Estimated by a model fitted to DFT

crystal  theory  remark  work of separation [J m⁻²]
I41/amd TiO2(101) on Pm-3m CsBr(110)  ML-r2SCAN+rVV10  -  0.35
nickel monoaluminide (110) on a strontium molybdate(IV) (110) substrate  ML-r2SCAN+rVV10  this method has passed no lab check, and failed one on pairs that react  1.49
I41md NbAs(001) on P63/mcm Ti5Si3(10-10)  ML-r2SCAN+rVV10  -  4.49
cerium(001) on an yttrium orthoaluminate (010) substrate  ML-r2SCAN+rVV10  this method failed a lab check: a work of adhesion's change between two substrates  2.91
tetragonal Cr5B3(101)/defect chalcopyrite zinc aluminum selenide (100)  ML-r2SCAN+rVV10  this method failed a lab check: work of separation  1.76
cubic iron(II,III) oxide (100)/hexagonal molybdenum monocarbide (10-10)  ML-r2SCAN+rVV10  -  3.61
titanium nitride (001) on a beryllium aluminate (100) substrate  ML-r2SCAN+rVV10  this method failed a lab check: a work of adhesion's change between two substrates  1.13
tetragonal pentavanadium trisilicide (101)/marcasite-type osmium diantimonide (010)  ML-r2SCAN+rVV10  this method failed a lab check: work of separation  2.59
P-62m TaN(10-10) on C2/m CuAl(11-2)  ML-r2SCAN+rVV10  -  3.37
I-42d CuInS2(101) on Cmc21 BaMgF4(010)  ML-r2SCAN+rVV10  -  0.31
hexagonal chromium aluminum carbide (0001)/rhombohedral boron(10-11)  ML-r2SCAN+rVV10  this method failed a lab check: work of separation  4.94
Pna21 CdP2(010) on P2/c ScNbO4(010)  ML-r2SCAN+rVV10  -  0.55
tetragonal niobium arsenide (001)/η′-Cu6Sn5(001)  ML-r2SCAN+rVV10  -  3.4
F-43m GaSb(100) on R-3m NaRhO2(10-14)  ML-r2SCAN+rVV10  -  1.34
fcc palladium(110)/trirutile magnesium bismuthate (110)  ML-r2SCAN+rVV10  this method failed a lab check: work of separation  2.64
Fm-3m Co2MnSn(110) on P63/mmc Mo2GaC(10-10)  ML-r2SCAN+rVV10  -  2.66
cubic hafnium carbide (100)/orthorhombic Y3Ge5(001)  ML-r2SCAN+rVV10  -  1.89
Ruddlesden-Popper Ca3Ti2O7(100)/cubic germanium(110)  ML-r2SCAN+rVV10  -  0.68
L12 HfIr3(110)/cubic bismuth stannate (110)  ML-r2SCAN+rVV10  this method failed a lab check: work of separation  3.09
P-6m2 ZrTe(11-20) on P4/mmm CoPt(100)  ML-r2SCAN+rVV10  -  3.32
cubic YMg(110)/hexagonal LaGa2(0001)  ML-r2SCAN+rVV10  -  2.58
cubic tantalum nitride (100)/tetragonal iron palladium (001)  ML-r2SCAN+rVV10  -  3.55
iridium(001) on an Al-terminated Ti2AlC(0001) substrate  ML-r2SCAN+rVV10  this method has passed no lab check, and failed one on pairs that react  5.83
tetragonal MnIr(110)/rhombohedral RbHoS2(10-14)  ML-r2SCAN+rVV10  this method failed a lab check: work of separation  1.59